Surrogate-model predictions

lutetium(10-10)/magnesium titanate (01-12) by ML-estimated r²SCAN+rVV10 (remark: this method failed a lab check: work of separation) → interface separation energy 2.3 J/m2
Ag3Sn(001)/nickel(100) by ML-estimated r²SCAN+rVV10 → interface separation energy 3.1 J/m2
tantalum hemicarbide (10-10)/thulium oxysulfide (0001) by ML-estimated r²SCAN+rVV10 (remark: this method failed a lab check: work of separation) → interface separation energy 2.7 J/m2
Ta2AlC(0001)/ThNiSn(110) by ML-estimated r²SCAN+rVV10 (remark: this method failed a lab check: work of separation) → interface separation energy 3.4 J/m2
P63/mmc Os(0001) on Pm-3m SmRh(100) by ML-estimated r²SCAN+rVV10 → interface separation energy 4.4 J/m2
Al3Sc(111) on V-ended SrVO3(001) (cubic perovskite structure) by ML-estimated r²SCAN+rVV10 (remark: this method has passed no lab check, and failed one on pairs that react) → work of interfacial separation per unit area 1.9 J/m2
dinickel boride (101)/lithium telluride (111) by ML-estimated r²SCAN+rVV10 (remark: this method failed a lab check: work of separation) → interface separation energy 1.2 J/m2
Pm-3m Sc3InN(110) on P63/mmc NiSb(10-11) by ML-estimated r²SCAN+rVV10 → interface separation energy 2.8 J/m2
indium fluoride (0001)/rhombohedral indium monoselenide (0001) by ML-estimated r²SCAN+rVV10 → interface separation energy 0.3 J/m2
tantalum nitride (10-10) [P-6m2]/barium stannate (100) by ML-estimated r²SCAN+rVV10 (remark: this method failed a lab check: work of separation) → interface separation energy 2.2 J/m2
ruthenium monosilicide (110)/cesium lead fluoride (110) by ML-estimated r²SCAN+rVV10 → interface separation energy 0.9 J/m2
iron carbide (010)/dicalcium silicate (100) by ML-estimated r²SCAN+rVV10 (remark: this method failed a lab check: work of separation) → interface separation energy 1 J/m2
titanium nitride (100)/magnesium aluminate (100) by ML-estimated r²SCAN+rVV10 (remark: this method failed a lab check: work of separation) → interface separation energy 1.9 J/m2
Co2MnSi(110)/lithium telluride (110) by ML-estimated r²SCAN+rVV10 (remark: this method failed a lab check: work of separation) → interface separation energy 1 J/m2
NdSF(001)/beryllium telluride (100) by ML-estimated r²SCAN+rVV10 → interface separation energy 1.1 J/m2
nickel carbide (10-14)/phosphorus(010) by ML-estimated r²SCAN+rVV10 (remark: this method failed a lab check: work of separation) → interface separation energy 3.1 J/m2
scandium(0001) in contact with Ti-terminated 211 MAX-type Ti2GaC(0001) by ML-estimated r²SCAN+rVV10 (remark: this method has passed no lab check, and failed one on pairs that react) → work of interfacial separation per unit area 3.2 J/m2
P6222 TaGe2(10-10) on Fm-3m Pd(100) by ML-estimated r²SCAN+rVV10 → interface separation energy 4.1 J/m2
ScRh3(111)/niobium pentoxide (100) by ML-estimated r²SCAN+rVV10 (remark: this method failed a lab check: work of separation) → interface separation energy 1.9 J/m2
I4/mmm Sr2ZnN2(001) on Pna21 MgGeN2(010) by ML-estimated r²SCAN+rVV10 → interface separation energy 1.9 J/m2
KSmS2(10-14)/RbTbS2(10-14) by ML-estimated r²SCAN+rVV10 → interface separation energy 1 J/m2
Pd20Te7(11-20)/titanium(10-10) by ML-estimated r²SCAN+rVV10 → interface separation energy 4.3 J/m2
Gd2BiO2(103)/Ba2BiSbO6(10-14) by ML-estimated r²SCAN+rVV10 (remark: this method failed a lab check: work of separation) → interface separation energy 1.5 J/m2
tungsten ditelluride (001)/Pt2Si3(0001) by ML-estimated r²SCAN+rVV10 → interface separation energy 0.8 J/m2